Estimates, from a fitted model

ML-estimated total thermal conductivity [W/m·K]
Pb$_{0.95}$Cd$_{0.05}$S (Pbcm): 1.1
Cd$_{0.03}$Zn$_{0.97}$Te (F-43m): 7.5
YCaCd: 19
CsHSe: 1.0
Sb$_{2}$B$_{4}$S$_{9}$: 2.5
CoGeP$_{3}$O$_{11}$: 2.9
Cs$_{3}$Bi$_{2}$H$_{0.36}$I$_{5.64}$Cl$_{3}$: 0.21
NbFeP: 12
TlBSe$_{2}$: 0.9
YbMg$_{2}$Sn$_{2}$: 6.2
Na$_{2}$O$_{6}$TeZr: 3.7
GdSbSe$_{2}$O: 1.5
Si$_{3}$PdAs$_{4}$ (I-42m): 6.6
Zn$_{2}$SiGeP$_{4}$ (I-4): 21
TlGeO$_{2}$: 2.2
SnTe$_{5}$ (Cmcm): 10
SnCdS$_{2}$ (Pnma): 1.1
Y$_{3}$Fe$_{5}$Te$_{12}$: 1.7
KCoAgF4: 1.1
Ca$_{2}$In$_{2}$As$_{9}$Rh$_{3}$Au$_{2}$: 6.2
BaZn(SiO$_{3}$)$_{2}$: 2.1
NaMgP$_{3}$O$_{9}$: 2.4
Mn$_{0.97}$Fe$_{0.0188}$Ga$_{0.0012}$Mg$_{0.005}$CO$_{3}$: 4.6
Al$_{4}$PAg$_{3}$S$_{10}$: 0.8